Machine-learning estimates for materials that may not exist (not calculations)

Compound & Symmetry & System & Functional & Result \\
\hline
Hf2O(AsO4)2 & Cmce & - & ML-DFT-r2SCAN & energy difference between the first and second conduction bands 0.50 eV \\
Sc$_{4}$CoAl & C2/c & - & ML-DFT-r2SCAN & ε″ (interband, 3 eV) 12.0 \\
Nb$_{3}$Rh$_{2}$Te$_{4}$ & P2/m & - & ML-DFT-r2SCAN & cell volume per atom 24.1 Å³ per atom \\
Ba$_{4}$HoPtO$_{3}$F$_{9}$ & P2$_{1}$2$_{1}$2 & - & ML-r²SCAN shifted to the HSE06 gap & photon energy at which the direct absorption coefficient reaches 10 μm⁻¹ 5.98 eV \\
SnS & P3m1 & T = 300 K & ML-r²SCAN+rVV10 & percentage of the inverse lifetime of heat-carrying phonons due to four-phonon collisions 14.6 \\
Sr$_{2}$LaPaP$_{4}$ & P2/m & - & ML-r²SCAN+rVV10 shifted to the HSE06 gap & photon energy at which the direct absorption coefficient reaches 1 μm⁻¹ 1.05 eV \\
Fr2HF & R-3m & - & ML-r²SCAN+rVV10 & valence-band hole effective mass within the ab plane 2.84 mₑ \\
ZnAlSbTe & Pmm2 & - & ML-r²SCAN+rVV10 shifted to the HSE06 gap & static electronic birefringence 0.0244 \\
Mg5GeAu4 & C2/m & - & ML-DFT-r2SCAN & intensity reflection coefficient at 550 nm 78.9 % \\
SrScIn$_{2}$ & P4/mmm & - & ML-DFT-r2SCAN & N(E$_{F}$) 0.579 per eV per atom \\
LaTiSbO$_{6}$ & P312 & - & ML-r²SCAN, of the electrons alone, at long wavelengths & birefringence 0.164 \\
Ti2CrIr2AuAl2 & P-4m2 & - & ML-DFT-r2SCAN & lowest plasmon frequency 18.1 eV \\